K2TiSe3 [Cmc21], (010) surface, from the bulk band edges | ML-HSE06 | valence band maximum below the vacuum level: 4.51 eV
Sc4SiGeO10 [P2_1/c], Sc vacancy (V_{Sc}) diffusion, ion charge: 3, path: the easiest | ML-r2SCAN on a learned potential's paths | activation barrier for hopping: 2.00 eV
Ga2Be2Se4S [P-3m1] | ML-r2SCAN and r2SCAN+rVV10 | static εr: 9.7
P42/mnm TiO2(100) on I-42d CuBS2(101) | ML-r2SCAN+rVV10 with HSE06 band edges | valence band discontinuity ΔEv (positive if higher in TiO2): -2.35 eV
Zn2Ag2Zr3 [I4/mmm], neutral Zn vacancy (V_{Zn}), Zn-rich | ML-r2SCAN | formation energy E_f: 1.66 eV
AlCuLa2S5 [P2_1/m] | ML-r2SCAN | electron effective mass: 0.80 mₑ
TiMnGe [P-62m], (20-21) surface | ML-r2SCAN | work function: 4.20 eV
Pa-3 CuS2(100)/Fd-3m C(110) interface | ML-r2SCAN+rVV10 with HSE06 band edges (remark: this method failed a lab check) | ΦBn: 3.68 eV
BL LuTe3 | ML-r2SCAN+rVV10 (remark: this method failed a lab check) | ideal work of separation: 0.391 J/m2
BiLaS3 [P2_1/m] | ML-DD-RSH-CAM with spin-orbit coupling | estimated energy band gap: 1.63 eV
Si5Te6 [C2/m] | ML-r2SCAN+D4 | estimated energy band gap: 0.00 eV
Pnma YScO3(100)/Cmc2_1 Sr2Nb2O7(010) | ML-r2SCAN+rVV10 (remark: this method failed a lab check) | work of separation W_sep: 1.19 J/m2